{"compound": "crystalline TaAlN2 on amorphous HfO2", "method": "ML-r2SCAN meta-GGA", "remark": "a learned potential made the glass; this method failed a lab check", "gate electrode EWF [eV]": 3.9}
{"compound": "monoclinic WSrCu₂O₆", "space_group": "C2/m", "system": "H interstitial (Hᵢ), under the most favorable growth conditions for the defect", "method": "ML-r²SCAN with HSE06 band edges", "remark": "further charges may be stable", "defect formation enthalpy with the Fermi energy at midgap [eV]": 0.4}
{"compound": "melt-quenched amorphous 39.6In₂O₃–26.9SiO₂–23.9SnO₂–9.7Al₂O₃ (mol%)", "method": "ML-r²SCAN+rVV10", "remark": "a learned potential made the glass", "formation energy E_f [eV/atom]": -2.2}
{"compound": "cubic SmN", "space_group": "Fm3̄m", "system": "native N interstitial (Nᵢ)", "method": "ML-r²SCAN with HSE06 band edges", "remark": "further charges may be stable; 4f levels left out", "(+/0) level relative to the valence band maximum [eV]": 0.4}
{"compound": "rhombohedral TiSc₈N₆(112̄0) surface", "space_group": "R3̄", "method": "ML-r²SCAN+rVV10", "surface energy γ [J m⁻²]": 1.9}
{"compound": "SiO₂/HfO₂ (amorphous, oxide dipole layer with In/Nb = 75/25)", "method": "ML-r2SCAN meta-GGA", "remark": "a learned potential made the glass; this method failed a lab check; the HfO2 is largely crystalline", "ΔVth [V]": -0.12}
{"compound": "Be2Sn2As3P", "space_group": "C2", "system": "Sn vacancy, in the growth that favours it most", "method": "ML-r²SCAN with HSE06 band edges", "remark": "further charges may be stable", "defect formation enthalpy with the Fermi energy at midgap [eV]": 2.0}
{"compound": "Y3GeTaCl5", "space_group": "Pm", "method": "ML-r²SCAN+rVV10", "predicted band-gap energy [eV]": 0.0}
{"compound": "In0.0625Ga0.9375P/In0.25Al0.75As0.1875P0.8125 on In0.25Ga0.75As(110)", "method": "ML-HSE06 with spin–orbit coupling", "remark": "this method failed a lab check", "VBO (In₀.₀₆₂₅Ga₀.₉₃₇₅P relative to In₀.₂₅Al₀.₇₅As₀.₁₈₇₅P₀.₈₁₂₅) [eV]": 0.4}
{"compound": "tetragonal Ni₆SiO₈", "space_group": "P4₁22", "method": "ML-r2SCAN meta-GGA", "ε(0)": 10}
{"compound": "CdS0.375Te0.625/CdSe0.0625Te0.9375 on CdTe(001)", "method": "ML-HSE06 with spin–orbit coupling", "remark": "this method failed a lab check", "VBO (CdS₀.₃₇₅Te₀.₆₂₅ relative to CdSe₀.₀₆₂₅Te₀.₉₃₇₅) [eV]": -0.1}
{"compound": "NiGa2O4", "space_group": "Imma", "system": "(121) surface", "method": "ML-r2SCAN meta-GGA", "surface energy γ [J m⁻²]": 1.6}